Estimates, from a fitted model

Columns: ML-estimated temperature of fusion [K]; ML-estimated elastic modulus E [gigapascals]; ML-estimated room-temperature thermal conductivity [W/(cm K)]
Br7Nd2Rb | 920 25.5 0.00465
FeIn5 | 660 78 0.107
Br6K3La (Fm-3m, No. 225) | 920 17.1 0.0075
SO | 290 16.5 0.0433
F6InNaRb2 | 1300 57 0.0207
CoCl3 | 520 35.1 0.0189
Rb2BeCl4 | 760 18.6 0.0091
Li2S4SiSr | 1400 61 0.0225
EuFe4In | 1400 120 0.091
As0.8P1.2O3 | 610 32.4 0.0320
Mn3Se4 | 1100 51 0.0152
BGa | 940 197 0.51
Sr3IrO6 (C2/m) | 1900 120 0.0266
K8Pr0.03Ce0.97O6 | 1200 53 0.0193
AsAuMo3O22Rh6 | 1500 170 0.0445
Be4AlCu | 1400 231 0.79
Hf2PrRh3 | 1900 124 0.177
Sc4GeTe7 (P-3m1) | 1400 62 0.0124
Cl6KNa2Nd | 850 24.8 0.0086
BaCsF3 | 1300 42.0 0.0155
GaTa | 1800 220 0.178
TaCu2 (P63/mmc) | 1500 214 0.428
Br9Rb3Sc2 | 950 22.0 0.0067
Ca2HfS4SeTl2 | 1500 63 0.0086
Dy26Fe8In9 (P4/mbm, No. 127) | 1200 78 0.0104
AuRhSb | 1300 116 0.111
Cr2Ga2Pd3 | 1400 132 0.121
AgV | 1500 135 0.314
Br3Lu (C2/m, No. 12) | 1200 23.5 0.0148
Ga0.93N0.2O0.8 (Fm-3m, No. 225) | 1800 158 0.099
F4FeRb2 | 1000 46.8 0.0147